A machine-learned model estimated all of the following values to approximate the stated functional; they are not calculations or measurements. Some random noise has been added.

The relaxed work of adhesion that ML-estimated r2SCAN assigns to Ir(111) on OsB2(210) (ruthenium diboride structure) with 1.3e15 atoms/cm² of O trapped beneath the film (remark: not checked against measurements) is about 0.49 J/m².
Applied to Sb(0001) in contact with Ta-ended Ta2N(0001) (ε-Fe2N structure) across an interface containing a sheet density of 1.4e15 B atoms per cm² (remark: this method has passed no lab check, and failed one on pairs that react), ML-estimated r2SCAN+rVV10 gives the relaxed film-substrate work of separation as about 1.42 J/m2.
We consider an interface holding Cl at a coverage of 3/4 ML between Sn(100) and anti-anatase-type Mo2N(101) (remark: this method has passed no lab check, and failed one on pairs that react), for which the ML-estimated r2SCAN+rVV10 interfacial work of separation is 0.7 J/m².
Question: For the TiAl(101)/olivine-type BeAl2O4(101) interface after the addition of C at a coverage of 1/3 ML (remark: this method failed a lab check: a work of adhesion's change between two substrates), what is the work of separation in ML-estimated r2SCAN+rVV10? Answer: 1.9 J/m².
Method: ML-estimated r2SCAN+rVV10; property: relaxed work of separation; structure: an interface holding 1.14 ML of Ti between Bi(0001) and fluorite-type ThO2(111) (remark: this method failed a lab check: a work of adhesion's change between two substrates); value: 1.0 J/m².
The ML-estimated r2SCAN relaxed interfacial work of separation for Al3Sc(111) on IrO2(110) (rutile structure) with N at a coverage of 1/2 ML between them (remark: not checked against measurements) is 4.01 J/m².
ML-estimated r2SCAN+rVV10 predicts the relaxed film-substrate work of separation for Au(111) on YVO4(100) (zircon structure) with C at an areal density of 9.0 nm^-2 between them (remark: this method failed a lab check: a work of adhesion's change between two substrates) to be 0.3 J/m2.
The relaxed film-substrate work of separation for the NiAl(110)/Mo2C(111) (ζ-Fe2N structure) interface with 5.1 N atoms per square nanometre (remark: this method has passed no lab check, and failed one on pairs that react), according to ML-estimated r2SCAN+rVV10, is about 2.3 J/m².
For a layer of NiAl(110) on a substrate of B-ended ZrB2(0001) (aluminium diboride structure) with 11.5 atoms of B per square nanometre sandwiched between them (remark: not checked against measurements), the interfacial work of separation expected from ML-estimated r2SCAN is about 2.2 J/m².
For the work of separation (relaxed, with the impurity staying on whichever surface gives the lower energy) for In(101) on CoSi2(110) (fluorite structure) with 10.0 atoms of N per square nanometre where the two meet (remark: not checked against measurements), the ML-estimated r2SCAN value is about 1.0 J/m2.
